# Properties predicted by machine learning (not first-principles results)

Calculations on RbPb2I4Br(001) surface [No. 14] with ML-r2SCAN+rVV10 yield a surface energy of 0.21 J/m2.

Calculations on Ca0.5Sr0.5SnO3/BiAlO3, pseudomorphic on SrGeO3(001) with an ML model of a dielectric-dependent hybrid+SOC (remark: this method failed a lab check) yield a conduction band lineup (second layer measured from the first layer) of -0.90 eV.

With an ML model of a learned potential, we obtain for glassy Y18.3Si10.1Al6Ti3O62.6 a density (d) of 4.04 g/cm^3.

With ML-r2SCAN+U+rVV10, we obtain for GeO(NO3)2 [No. 33] an elastic shear modulus of 11.4 GPa.

With ML-r2SCAN with HSE06's shift, we obtain for glassy tungsten-antimony-tellurium-selenium (36 at.% W, 24 at.% Sb, 16 at.% Te and 24 at.% Se) (remark: a learned potential made the glass; this method failed a lab check) a predicted optical band gap (Tauc) of 1.47 eV.

With ML-r2SCAN+rVV10, we obtain for C17H9ClN2O2 [P-1] an average electron effective mass of 6.4 mₑ.

Calculations on Be solute in Ni at 800 K with ML-r2SCAN yield a ΔG_seg at grain boundaries of -0.38 eV.

With ML-HSE06, we obtain for Te on the In site in lithium indium telluride [No. 122] (remark: further charges may be stable) a (0/1+) donor level above the valence band of 0.88 eV.

Calculations on ZnPdF5 [C2/c] with ML-r2SCAN yield an elastic shear modulus of 24.6 GPa.

Calculations on Cr2BiSe [No. 166] with ML-r2SCAN+rVV10 yield a predicted E_gap of 0.00 eV.

Calculations on SrTiO3/BiScO3, pseudomorphic on SrTiO3(001) with an ML model of a dielectric-dependent hybrid+SOC (remark: this method failed a lab check) yield a valence band lineup (first layer measured from the second layer) of -0.72 eV.

Calculations on ordered CsTa0.25Nb0.75Te3 [No. 1] with ML-r2SCAN+rVV10 yield a bulk modulus B of 16.7 GPa.

With an ML model of a learned potential, we obtain for glassy antimony-tellurium-selenium (9 at.% Sb, 79 at.% Te and 12 at.% Se) a density (d) of 5.81 g/cm^3.

Calculations on 1L-BiOI in contact with Tl(10-10) with ML-r2SCAN+rVV10 with HSE06 band edges (remark: this method failed a lab check) yield an electron injection barrier of -0.54 eV.

With ML-r2SCAN, we obtain for a single barium impurity atom in bcc chromium an enthalpy of dissolution of the solute from its elemental form of 6.54 eV.

With ML-PBEsol, we obtain for Ti2TaCN2(201) surface [No. 129] a surface energy of 1.92 J/m2.